{"compound": "ML phosphorene on an Al(110) electrode", "method": "ML-r2SCAN+rVV10", "Wad (unrelaxed) [J/m2]": 0.93}
{"compound": "ML phosphorene on a Td-WTe2 electrode", "method": "ML-r2SCAN+rVV10", "Wad (unrelaxed) [J/m2]": 0.30}
{"compound": "ML PtS2 on an Au(100) electrode", "method": "ML-r2SCAN+rVV10", "Wad (unrelaxed) [J/m2]": 0.85}
{"compound": "monolayer ZrS2 on Ta2Se", "method": "ML-r2SCAN+rVV10", "Wad (unrelaxed) [J/m2]": 0.43}
{"compound": "monolayer Bi2Se3 on Au(110)", "method": "ML-r2SCAN+rVV10", "Wad (unrelaxed) [J/m2]": 0.82}
{"compound": "ML GaS on an As(0001) electrode", "method": "ML-r2SCAN+rVV10", "Wad (unrelaxed) [J/m2]": 0.22}
{"compound": "ML Sb2Te3 on a Co(10-10) electrode", "method": "ML-r2SCAN+rVV10", "Wad (unrelaxed) [J/m2]": 2.26}
{"compound": "ML SnSe2 on a Zr(0001) electrode", "method": "ML-r2SCAN+rVV10", "Wad (unrelaxed) [J/m2]": 7.11}
{"compound": "ML PbI2 on an AuIn2(111) electrode", "method": "ML-r2SCAN+rVV10", "Wad (unrelaxed) [J/m2]": 0.25}
{"compound": "monolayer BiOBr on VSe2", "method": "ML-r2SCAN+rVV10", "Wad (unrelaxed) [J/m2]": 0.24}
{"compound": "ML PbI2 on an Ag(110) electrode", "method": "ML-r2SCAN+rVV10", "Wad (unrelaxed) [J/m2]": 0.43}
{"compound": "ML TiS3 on a HfSiS electrode", "method": "ML-r2SCAN+rVV10", "Wad (unrelaxed) [J/m2]": 0.33}
{"compound": "ML BiOBr on an In(101) electrode", "method": "ML-r2SCAN+rVV10", "Wad (unrelaxed) [J/m2]": 0.31}
{"compound": "ML PtTe2 on a CoSi2(110) electrode", "method": "ML-r2SCAN+rVV10", "Wad (unrelaxed) [J/m2]": 1.15}
{"compound": "ML Bi2Se3 on a Rh(100) electrode", "method": "ML-r2SCAN+rVV10", "Wad (unrelaxed) [J/m2]": 3.67}
{"compound": "ML Sb2Te3 on a Bi(01-12) electrode", "method": "ML-r2SCAN+rVV10", "Wad (unrelaxed) [J/m2]": 0.36}
{"compound": "ML BiOCl on an Au(110) electrode", "method": "ML-r2SCAN+rVV10", "Wad (unrelaxed) [J/m2]": 0.44}
{"compound": "ML GaS on a NiSi2(110) electrode", "method": "ML-r2SCAN+rVV10", "Wad (unrelaxed) [J/m2]": 0.31}
{"compound": "ML WSi2N4 on a 1T-TaSe2 electrode", "method": "ML-r2SCAN+rVV10", "Wad (unrelaxed) [J/m2]": 0.31}
{"compound": "monolayer BiOBr on Cd(10-10)", "method": "ML-r2SCAN+rVV10", "Wad (unrelaxed) [J/m2]": 0.28}
{"compound": "ML SnS on an IrO2(110) electrode", "method": "ML-r2SCAN+rVV10", "Wad (unrelaxed) [J/m2]": 2.58}
{"compound": "ML ZrNCl on a Ru(0001) electrode", "method": "ML-r2SCAN+rVV10", "Wad (unrelaxed) [J/m2]": 0.48}
{"compound": "ML GeS on a 1T-TaSe2 electrode", "method": "ML-r2SCAN+rVV10", "Wad (unrelaxed) [J/m2]": 0.32}
{"compound": "ML WSSe (S side down) on a Ti2CCl2 electrode", "method": "ML-r2SCAN+rVV10", "Wad (unrelaxed) [J/m2]": 0.29}
{"compound": "ML HfSe2 on a Pd(111) electrode", "method": "ML-r2SCAN+rVV10", "Wad (unrelaxed) [J/m2]": 1.23}
{"compound": "ML WSi2N4 on a Pt(111) electrode", "method": "ML-r2SCAN+rVV10", "Wad (unrelaxed) [J/m2]": 0.56}
{"compound": "ML SnSe on an AuAl2(111) electrode", "method": "ML-r2SCAN+rVV10", "Wad (unrelaxed) [J/m2]": 1.16}
{"compound": "ML MoSi2N4 on a Cu(110) electrode", "method": "ML-r2SCAN+rVV10", "Wad (unrelaxed) [J/m2]": 0.52}
{"compound": "ML h-BN on a PtTe electrode", "method": "ML-r2SCAN+rVV10", "Wad (unrelaxed) [J/m2]": 0.26}
{"compound": "ML MoSi2N4 on a Sn(100) electrode", "method": "ML-r2SCAN+rVV10", "Wad (unrelaxed) [J/m2]": 0.32}
{"compound": "ML MoSe2 on a PdBi2 electrode", "method": "ML-r2SCAN+rVV10", "Wad (unrelaxed) [J/m2]": 0.36}
{"compound": "ML PtS2 on a Pt3Sn(111) electrode", "method": "ML-r2SCAN+rVV10", "Wad (unrelaxed) [J/m2]": 1.21}